Machine-learning estimates, not calculations

Hf0.5Zr0.5O2 in hafnia's polar orthorhombic form, with Hf and Zr in alternate (001) planes, Li on Zr's site next to a vacancy of O / estimated HSE06 / binding energy for all-neutral constituents 6.52 eV